compound & space group & functional & Abbe value \\
\hline
LiNa$_{2}$CaF$_{5}$ & P1 & ML-r²SCAN shifted to the HSE06 gap & 107 \\
CaMg$_{8}$Cu$_{7}$F$_{32}$ & Imma & ML-r²SCAN shifted to the HSE06 gap & 84 \\
NaSn$_{2}$I$_{5}$ & I4/mcm & ML-r²SCAN+rVV10 shifted to the HSE06 gap & 6.7 \\
Zr$_{4}$VN$_{3}$O$_{18}$ & P6$_{3}$mc & ML-r²SCAN+rVV10 shifted to the HSE06 gap & 26.5 \\
CrP$_{2}$F$_{9}$ & Fm-3m & ML-r²SCAN shifted to the HSE06 gap & 41.4 \\
ScAlF$_{6}$ & R-3 & ML-r²SCAN+U shifted to the HSE06 gap & 99 \\
Rb$_{2}$YLaSe$_{4}$ & P2/m & ML-r²SCAN+rVV10 shifted to the HSE06 gap & 11.3 \\
Br$_{2}$O$_{2}$ & Pnma & ML-r²SCAN shifted to the HSE06 gap & 9.7 \\